Machine-learning estimates, not calculations

| formula | symmetry | system | theory | remark | result |
|---|---|---|---|---|---|
| monoclinic ZrO2 | P21/c | Be on Zr's site next to interstitial O | surrogate hybrid DFT (HSE06) | shallow levels aren't counted | charge-state transition level (+/0) under the CBM 4.12 eV |
| alpha-quartz silica | P3221 | Be in an interstitial position complexed with an O vacancy defect | ML-predicted hybrid DFT (HSE06) | shallow levels aren't counted | charge-state transition level (+/0) under the CBM 2.04 eV |
| monoclinic HfO2 | P21/c | Ti on Hf's site next to interstitial Cr | ML-estimated hybrid DFT (HSE06) | shallow levels aren't counted | charge-state transition level (+/0) under the CBM 2.38 eV |
| beta-silicon nitride | - | O in an interstitial position complexed with Be in an interstitial position | ML-estimated hybrid DFT (HSE06) | shallow levels aren't counted | charge-state transition level (+/0) under the CBM 4.89 eV |
| carbon (C) | Fd-3m | Mn in an interstitial position complexed with Al at a substitutional site | ML-predicted hybrid DFT (HSE06) | shallow levels aren't counted | charge-state transition level (+/0) under the CBM 2.24 eV |
| HZO (HfZrO4) | Pc | Cr in an interstitial position complexed with Zn replacing Hf, atomically ordered alloy | ML-hybrid DFT (HSE06) | shallow levels aren't counted | charge-state transition level (+/0) under the CBM 2.9 eV |
| wurtzite aluminum nitride | - | H in an interstitial position complexed with Ni replacing Al | ML-estimated hybrid DFT (HSE06) | shallow levels aren't counted | charge-state transition level (+/0) under the CBM 5.27 eV |
| cubic yttrium oxide | - | Lu replacing Y complexed with Al replacing Y | ML-estimated hybrid DFT (HSE06) | shallow levels aren't counted | charge-state transition level (+/0) under the CBM 4.77 eV |
| CaF2 | Fm-3m | C on F's site next to a vacancy of Ca | ML-predicted hybrid DFT (HSE06) | shallow levels aren't counted | charge-state transition level (3+/+) under the CBM 5.79 eV |
| α-gallium nitride | - | Y replacing Ga complexed with Cd replacing Ga | ML-estimated hybrid DFT (HSE06) | shallow levels aren't counted | charge-state transition level (0/-) under the CBM 2.7 eV |
| α-germanium | - | Zn at a substitutional site complexed with Zn at a substitutional site | ML-hybrid DFT (HSE06) | shallow levels aren't counted | charge-state transition level (-/2-) under the CBM 0.6 eV |